# ML estimates for real and hypothetical materials (not calculations)

ML-r2SCAN+rVV10 with HSE06 band edges predicts that hexagonal niobium nitride (10-11) on a cubic silver phosphate (100) substrate (remark: this method failed a lab check) has a barrier height Φ<sub>Bn</sub> of 0.1 eV. ML-r2SCAN+rVV10 with HSE06 band edges predicts that tetragonal dihafnium silicide (001) on an orthorhombic lead zirconate (011) substrate, coincidence cell 2 (remark: this method failed a lab check) has a barrier height Φ<sub>Bn</sub> of 0.8 eV.